Output of a DFT surrogate (not simulated directly).

| Compound | Space group | Case | Theory | Remark | Result |
|---|---|---|---|---|---|
| non-crystalline Al2O3-MgO-SiO2-TiO2 (19.8 mol% MgO, 13.7 mol% SiO2 and 13.7 mol% TiO2, balance Al2O3) | - | - | an ML model of a learned potential | - | density 2.92 g/cm³ |
| cobalt(II) iodate | P21, #4 | - | ML-HSE | - | electronic permittivity 3.75 |
| Li2Ca8O9 | R-3m, #166 | neutral oxygen vacancy defect (v_O), O-rich | ML-r²SCAN | - | defect formation energy 7.03 eV |
| La3CuO2 | Immm | - | ML-r²SCAN | - | plasma energy in r2SCAN 3.33 eV |
| barium zirconate–Sr0.5Ca0.5Zr0.5Ti0.5O3 heterointerface grown on Ba0.5Pb0.5Zr0.5Sn0.5O3(001) | - | - | an ML model of a dielectric-dependent hybrid with spin–orbit coupling | this method failed a lab check | electron barrier from the first layer into the second -0.71 eV |
| barium zirconate (110) [Pm-3m]/Sr3P4(010) [Fdd2] interface, lattice match 2 | - | - | ML-r2SCAN+rVV10 | this method failed a lab check | work of separation 0.92 J/m² |
| strontium stannate–KxNa1−xTaO3 (x = 0.5) heterointerface grown on SrSnO3(001) | - | - | an ML model of a dielectric-dependent hybrid with spin–orbit coupling | this method failed a lab check | hole barrier from the first layer into the second -0.53 eV |
| non-crystalline SiO2-GeO2-WO3 (31 mol% GeO2 and 17 mol% WO3, balance SiO2) | - | - | ML-r2SCAN+rVV10 | a learned potential made the glass | density 3.37 g/cm³ |